formula  space group  system  method  remark  result
monoclinic ordered VRb1.5K0.5F3  C2/m  -  ML-HSE06 hybrid DFT  -  estimated bandgap energy 2.5 eV
ML MoSi2N4/TiN (110) interface  -  -  ML-r2SCAN+rVV10  -  unrelaxed work of adhesion 0.8 J/m²
orthorhombic CuPdCa  Pnma  -  ML-r2SCAN meta-GGA  -  B_0 77 GPa
orthorhombic NiRb5O4  Pbca  -  ML-r2SCAN+U  without LO-TO splitting  maximum zone-center phonon frequency (no LO-TO splitting) 633 cm^-1
RbCl (110) on Cu (110), lattice match 3  -  -  ML-r2SCAN+rVV10  this method failed a lab check  separation work 0.7 J/m²
a-Si4As6Sb10Se80 (at.%)  -  -  ML-r2SCAN+D3  a learned potential made the glass  energy of formation (E_form) 0.0 eV per atom
triclinic Co3Sr3Fr2Se3O4  P-1  -  ML-r2SCAN+rVV10  -  m_h 11 m₀
triclinic CaBaH3F  P1  -  ML-HSE06 hybrid DFT  -  estimated bandgap energy 3.7 eV
La6Rh2Ag  P-31m  (2-1-12) surface  ML-DFT-LDA  -  work function φ 3.0 eV
trigonal P6PdS2O18F8  P-3  -  ML-r2SCAN+rVV10  -  effective mass of electrons 44 m₀
tetragonal AlCuBaSi2  I-4m2  (100)-oriented surface  ML-r2SCAN meta-GGA  -  work function φ 3.5 eV
TiPd2Sc  Fm-3m  (311) surface  ML-r2SCAN meta-GGA  -  specific surface energy 1.6 J/m²
monoclinic IrSbXeF12  Cc  -  ML-r2SCAN meta-GGA  -  m_h 31 m₀
a-SiO2–P2O5–Al2O3 (88.9 mol% SiO2, 5.6 mol% P2O5, 5.6 mol% Al2O3)  -  -  ML-r2SCAN with HSE06's shift  a learned potential made the glass; this method failed a lab check  estimated optical band gap E_g from the Tauc plot 7.6 eV
orthorhombic SnRb2I3Cl  Immm  -  ML-r2SCAN+rVV10  -  effective mass of electrons 0.23 m₀
C2H10BGa  P212121  -  ML-HSE06 hybrid DFT  -  estimated bandgap energy 6.8 eV